Calculated results with some random noise added

Within approximate HSE06, Ti on Hf's site next to a vacancy of Hf in HfO2 (Pca21) (remark: the host may rearrange around Ti_Hf–v_Hf(0); Ti_Hf–v_Hf can rearrange into a lower defect; v_Hf(0) can rearrange into a lower defect; the host may rearrange around v_Hf(0); v_Hf can rearrange into a lower defect) is found to have an Eb for Ti_Hf[0] + Va_Hf[0] → (Ti_Hf-Va_Hf)[0] (energy cost of separating the pair) of 0.66 eV.
Within approximate HSE06, an yttrium substitutional on aluminum paired with a carbon substitutional on aluminum in sapphire (Al₂O₃) (remark: the host may rearrange around C_Al–Y_Al(+3)) is found to have an Eb for C_Al[+2] + Y_Al[+1] → (C_Al-Y_Al)[+3] (energy cost of separating the pair) of 0.23 eV.
Within approximate HSE06, C on N's site next to Ca on Ga's site in wurtzite GaN (P63mc) is found to have an Eb for C_N[0] + Ca_Ga[-1] → (C_N-Ca_Ga)[-1] (energy cost of separating the pair) of 0.75 eV.
Within approximate HSE06, chromium diffusing interstitially in bixbyite In₂O₃ (No. 206) (+3 charge state, unpaired electrons: 3) (remark: r2SCAN's barrier changed by -0.30 eV from the smaller supercell to the larger, so it may not be converged in the cell's size) is found to have a three-dimensional migration energy of 1.92 eV.
A tin substitutional on silicon paired with a nitrogen substitutional on oxygen in α-quartz SiO₂ was studied in approximate HSE06, where its Eb for N_O[-1] + Sn_Si[0] → (N_O-Sn_Si)[-1] (energy cost of separating the pair) equals 0.66 eV.